According to ML-r2SCAN meta-GGA, a neutral vacancy on the Se sublattice in Rb12BaLa13SbSe25 in No. 160 (Se-rich) has a ΔE_f of 4.89 eV.